Machine-learning estimates, not calculations

1. hexagonal lanthanum oxide, tellurium–vacancy pair moving on the oxygen sublattice, q=0: ML-r²SCAN migration barrier 3.19 eV
2. GaAs (F-43m), Cr migration by the interstitial mechanism, zinc-blende, charge 0: estimated HSE06 migration barrier 0.59 eV
3. GaN (P63mc), Mo migration by the vacancy mechanism, wurtzite, on Ga's site, paired with a vacancy of Ga, charge -3: estimated r²SCAN migration barrier 2.5 eV
4. 3C-silicon carbide, copper–vacancy pair moving on the silicon sublattice, q=0: ML-estimated r²SCAN migration barrier 3.98 eV
5. zircon-type ZrSiO4, interstitial barium diffusion, q=+2: estimated r²SCAN migration barrier 0.49 eV
6. orthorhombic disilicon dinitride oxide, interstitial niobium diffusion, q=+2: estimated r²SCAN migration barrier 0.91 eV